Estimated by a model fitted to DFT

Q: What does ML-estimated r²SCAN+rVV10 give for a LaCuO3(01-12)/La2Sn2O7(100) stack (remark: this method failed a lab check: work of separation)?
A: The ideal work of separation (W_sep) is 1.52 J m⁻².

Q: What does ML-estimated r²SCAN+rVV10 give for a ZnTe(111)B/CsS(010) stack?
A: The ideal work of separation (W_sep) is 0.38 J m⁻².

Task: estimate the ML-estimated r²SCAN+rVV10 result for an Os(10-11)/HfSi(210) stack.
Answer: ideal work of separation (W_sep) 5.26 J m⁻²

Task: estimate the ML-estimated r²SCAN+rVV10 result for a ZrAl3(001)/Pb2ZrTiO6(110) [perovskite (100)] stack (remark: this method failed a lab check: work of separation).
Answer: ideal work of separation (W_sep) 2.02 J m⁻²

Q: What does ML-estimated r²SCAN+rVV10 give for a Ca(111)/VH2(111) stack?
A: The ideal work of separation (W_sep) is 1.56 J m⁻².

Q: What does ML-estimated r²SCAN+rVV10 give for a ScTe(10-10)/Ac(111) stack?
A: The ideal work of separation (W_sep) is 1.04 J m⁻².

Task: estimate the ML-estimated r²SCAN+rVV10 result for a Ta3AlC2(0001)/Ta2N(11-2-1) stack.
Answer: ideal work of separation (W_sep) 5.14 J m⁻²

Task: estimate the ML-estimated r²SCAN+rVV10 result for a NbIr3(100)/AlO2H(100) stack (remark: this method failed a lab check: work of separation).
Answer: ideal work of separation (W_sep) 1.05 J m⁻²

Q: What does ML-estimated r²SCAN+rVV10 give for an AlB2-type YSi2(10-11)/SrMg(111) stack?
A: The ideal work of separation (W_sep) is 1.56 J m⁻².

Task: estimate the ML-estimated r²SCAN+rVV10 result for a TmIn3(110)/NaI(110) stack (remark: this method failed a lab check: work of separation).
Answer: ideal work of separation (W_sep) 0.82 J m⁻²

Task: estimate the ML-estimated r²SCAN+rVV10 result for Pnma CoB(001) on P4/mmm Ba2Nb5O9(001).
Answer: ideal work of separation (W_sep) 1.96 J m⁻²

Task: estimate the ML-estimated r²SCAN+rVV10 result for a ScAlN2(010) [wurtzite (10-10)]/YOF(0001) stack.
Answer: ideal work of separation (W_sep) 1.04 J m⁻²

Q: What does ML-estimated r²SCAN+rVV10 give for I4/mmm Pt2Si(100) on Cmcm NiB(111)?
A: The ideal work of separation (W_sep) is 2.83 J m⁻².

Task: estimate the ML-estimated r²SCAN+rVV10 result for W(110) on LaGaO3(120) (orthorhombic perovskite structure) (remark: this method failed a lab check: a work of adhesion's change between two substrates).
Answer: separation work 2.06 J m⁻²

Task: estimate the ML-estimated r²SCAN+rVV10 result for P4/mmm FePt(001) on Fm-3m CaO(100) (remark: this method failed a lab check: work of separation).
Answer: ideal work of separation (W_sep) 0.85 J m⁻²

Task: estimate the ML-estimated r²SCAN+rVV10 result for a Ba2Nb5O9(001)/TmIn3(100) stack.
Answer: ideal work of separation (W_sep) 1.29 J m⁻²